Rough figures, taken from calculations and perturbed at random

Within approximate HSE06, P on C's site next to P on C's site in 4H-SiC [P63mc] is found to have an energy gain upon P_C(+1) + P_C(+1) → P_C–P_C(+2) of -0.74 eV.
O vacancy in hexagonal La2O3 was studied in approximate HSE06, where its +1/0 thermodynamic level below the CBM equals 1.37 eV.
A complex of Ge in place of one Ga atom and Mg replacing a Ga atom in wurtzite GaN was studied in approximate HSE06, where its reaction energy gain for Ge_Ga(+1) + Mg_Ga(-1) → Ge_Ga–Mg_Ga(0) equals 0.16 eV.
Within approximate HSE06, the nearest-neighbour configuration of the Y_Zr substitutional defect and Al on the Zr sublattice in monoclinic ZrO2 (remark: the host may rearrange around Al_Zr–Y_Zr(0); the host may rearrange around Al_Zr(+1)) is found to have a binding energy (positive if they attract) (Al_Zr(+1) + Y_Zr(-1) → Al_Zr–Y_Zr(0)) of 1.96 eV.
Within approximate HSE06, the O_N substitutional defect in the first coordination shell of Li occupying one Al site in wurtzite AlN [P63mc] is found to have a binding energy (positive if they attract) (Li_Al(-2) + O_N(+1) → Li_Al–O_N(-1)) of 2.04 eV.
Within approximate HSE06, La at a site normally held by Al adjacent to one H atom in an interstitial position in corundum (Al2O3) (remark: the host may rearrange around La_Al–H_i(+3)) is found to have a binding energy (positive if they attract) (La_Al(+2) + H_i(+1) → La_Al–H_i(+3)) of -0.24 eV.
Within approximate HSE06, C on O's site next to Ge on Ga's site in β-Ga2O3 is found to have an energy released by the reaction C_O(0) + Ge_Ga(+1) → C_O–Ge_Ga(+1) of 0.15 eV.
Within approximate HSE06, Sn at a site normally held by Hf as a nearest neighbour of the W-on-Hf substitution in baddeleyite-type HfO2 is found to have an equilibrium binding energy at the host's own trapped hole's level of 0.22 eV.
Within approximate HSE06, the first-neighbour pair formed by Mg substituting for Ga and one Ga atom in place of a host As atom in zinc-blende GaAs [F-43m] is found to have a ε(-1/-2) − E_V of 1.53 eV.
Within approximate HSE06, the C_O-S_O pair in α-quartz SiO2 [P3221] (remark: the host may rearrange around C_O–S_O(+2)) is found to have a fixed-charge binding energy (q = +2) of 2.22 eV.
Within approximate HSE06, diffusing Ar interstitials [0] in BN (zinc-blende) is found to have an activation energy for migration (in all three dimensions) of 1.15 eV.
The interstitial Sb atom in charge state +1 in SiGe [F-43m] (ordered zinc-blende) was studied in approximate r2SCAN (remark: In r2SCAN a form with the displaced host atom further from the guest, or the host further rearranged, lies up to 0.2 eV below the lowest compact form; In r2SCAN the search met a form with two or more host atoms on other elements' sites, 1.3 eV under the path's top), where its long-range migration barrier (in all three dimensions) equals 1.41 eV.
A complex of Ti on the Si sublattice and a vacancy on the N sublattice at nearest-neighbour separation in β-Si3N4 was studied in approximate HSE06, where its 0/-1 ionization level above the VBM equals 2.25 eV.
Y substituting for Ca immediately neighbouring a single Y atom replacing Ca in CaF2 [Fm-3m] was studied in approximate HSE06 (remark: the host may rearrange around Y_Ca–Y_Ca(-1); the host may rearrange around Y_Ca(-1)), where its stabilization energy of the pair in Y_Ca(-1) + Y_Ca(0) → Y_Ca–Y_Ca(-1) equals 1.35 eV.
The Cd-on-Ga substitution adjacent to one Cd atom in place of a host Ga atom in zinc-blende GaP was studied in approximate HSE06, where its neutral complex dissociation energy equals 0.04 eV.
Within approximate HSE06, the 1NN complex of the F-on-S substitution with Re substituting for Mo in bulk 2H-MoS2 is found to have a E_C − ε(+1/0) of 1.37 eV.
The Al_Zn-V_O complex in wurtzite ZnO was studied in approximate HSE06, where its fixed-charge binding energy for Al_Zn(+1) + v_O(+2) → Al_Zn–v_O(+3) equals -1.29 eV.
Diffusion of interstitial vanadium in bixbyite indium oxide (triply positive, unpaired electrons: 2) was studied in approximate DFT-r2SCAN, where its 3D migration energy barrier E_m equals 1.99 eV.
Hf substituting for Al and Hf at a site normally held by Al side by side in rhombohedral LaAlO3 [R-3c] was studied in approximate HSE06 (remark: the host may rearrange around Hf_Al–Hf_Al(0)), where its Fermi-level-dependent binding energy at the conduction band's bottom equals 0.27 eV.
Pt at a Si site paired with a V_Si vacancy in diamond cubic Si [Fd-3m] was studied in approximate HSE06, where its binding energy (positive if they attract) (Fermi level at the valence band's top) equals 2.01 eV.
Within approximate HSE06, a tellurium vacancy beside substitutional chlorine on the tellurium sublattice in ZnTe [F-43m] (remark: Cl_Te–v_Te(0) can rearrange into a lower defect; the host may rearrange around Cl_Te–v_Te(0); v_Te can rearrange into a lower defect) is found to have a neutral-state association energy of 1.02 eV.
Nitrogen on the oxygen site next to a silicon atom occupying a hafnium site in HfZrO4 [Pc] (an ordered alloy) was studied in approximate HSE06 (remark: N_O–Si_Hf(+7) may not be converged; the host may rearrange around N_O(+5); N_O(+5) may not be converged), where its association energy for N_O(+5) + Si_Hf(+1) + h⁺ → N_O–Si_Hf(+7) equals 3.14 eV.
Within approximate HSE06, B at a site normally held by C and substitutional Ge on the C site on neighbouring sites in diamond (C) is found to have a CBM-referenced depth of ε(0/-1) of 3.44 eV.
Within approximate r2SCAN, interstitial vanadium diffusion in cubic Y₂O₃ [Ia-3] (bixbyite, +2 charge state, unpaired electrons: 3) is found to have a migration energy (Em) for three-dimensional transport of 2.07 eV.
Within approximate r2SCAN, Br migration by the interstitial mechanism in YOF [R-3m] (rhombohedral, charge -1) (remark: In r2SCAN a form with the displaced host atom further from the guest, or the host further rearranged, lies up to 0.3 eV below the lowest compact form) is found to have a migration barrier (within the (0 0 1) plane) of 0.63 eV.